Approximate values from a learned model for possibly hypothetical materials (not first-principles results)

ML-r2SCAN with HSE06 band edges run on AlGeS3Tl (P21/m, #11), Mg dopant on an Al site (Mg(Al)), growth conditions most conducive to defect formation (remark: further charges may be stable) finished: formation energy for E_F in the middle of the band gap = -0.2 eV
ML-r2SCAN with HSE06 band edges run on Mg2Ti4NbVP10S30 (P3m1), P vacancy, in the growth that favours it most (remark: further charges may be stable) finished: formation energy for E_F in the middle of the band gap = 1.6 eV
ML-r2SCAN with HSE06 band edges run on Zn7Be8RuS16 (P1), Nd on Zn's site, in the growth that favours it most (remark: further charges may be stable) finished: formation energy for E_F in the middle of the band gap = 2.5 eV
ML-r2SCAN+rVV10 with HSE06 band edges run on Ba3S4Zn (I-42m, #121), vacancy on the Zn sublattice (V(Zn)), growth conditions most conducive to defect formation (remark: further charges may be stable) finished: formation energy for E_F in the middle of the band gap = 0.7 eV
ML-r2SCAN+rVV10 with HSE06 band edges run on Bi2CuInO6 (P-31c, #163), vacancy on the O sublattice (V(O)), growth conditions most conducive to defect formation (remark: further charges may be stable) finished: formation energy for E_F in the middle of the band gap = 0.6 eV
an ML model of the study of a defect (r2SCAN, against HSE06's band edges) run on AlCr7O12 (R-3, #148), Cr self-interstitial (Cr(i)) (remark: further charges may be stable) finished: ΔE_f of the defect at midgap under optimal growth conditions for its formation = 3.9 eV
ML-r2SCAN with HSE06 band edges run on Er3Nb2O20Ta3Y2 (C2/c, #15), O self-interstitial (O(i)), growth conditions most conducive to defect formation (remark: further charges may be stable) finished: formation energy for E_F in the middle of the band gap = 1.8 eV
an ML model of the study of a defect (r2SCAN+rVV10, against HSE06's band edges) run on Ag2GeSSe2 (Cmc21, #36), H interstitial defect (H(i)) (remark: further charges may be stable) finished: ΔE_f of the defect at midgap under optimal growth conditions for its formation = 1.1 eV
ML-r2SCAN with HSE06 band edges run on GeO5Pb3 (P21, #4), vacancy on the Pb sublattice (V(Pb)), growth conditions most conducive to defect formation (remark: further charges may be stable) finished: formation energy for E_F in the middle of the band gap = 1.3 eV
an ML model of the study of a defect (r2SCAN+rVV10, against HSE06's band edges, with one trapped carrier's self-interaction removed) run on HgMg2Se3 (Cc, #9), Li dopant on a Mg site (Li(Mg)) (remark: further charges may be stable) finished: ΔE_f of the defect at midgap under optimal growth conditions for its formation = 0.4 eV
ML-r2SCAN with HSE06 band edges run on As26Ga27N (P1, #1), C dopant on a N site (C(N)), growth conditions most conducive to defect formation (remark: further charges may be stable) finished: formation energy for E_F in the middle of the band gap = 0.1 eV
an ML model of the study of a defect (r2SCAN, against HSE06's band edges, with one trapped carrier's self-interaction removed) run on orthorhombic barium metasilicate, P dopant on a Si site (P(Si)) (remark: further charges may be stable) finished: ΔE_f of the defect at midgap under optimal growth conditions for its formation = 0.0 eV
an ML model of the study of a defect (r2SCAN, against HSE06's band edges) run on BiCsLi6O6 (R-3m, #166), Ag interstitial defect (Ag(i)) (remark: further charges may be stable) finished: ΔE_f of the defect at midgap under optimal growth conditions for its formation = 2.5 eV
an ML model of the study of a defect (r2SCAN+rVV10, against HSE06's band edges, with one trapped carrier's self-interaction removed) run on F30O6Te7 (R-3, #148), Sb dopant on a Te site (Sb(Te)) (remark: further charges may be stable) finished: ΔE_f of the defect at midgap under optimal growth conditions for its formation = 1.5 eV
ML-r2SCAN with HSE06 band edges run on Tb3ONS2 (C2/m), P on S's site, in the growth that favours it most (remark: further charges may be stable) finished: formation energy for E_F in the middle of the band gap = 1.2 eV
ML-r2SCAN with HSE06 band edges run on aluminium vanadate (I-4, #82), Zr dopant on an O site (Zr(O)), growth conditions most conducive to defect formation (remark: further charges may be stable) finished: formation energy for E_F in the middle of the band gap = 5.3 eV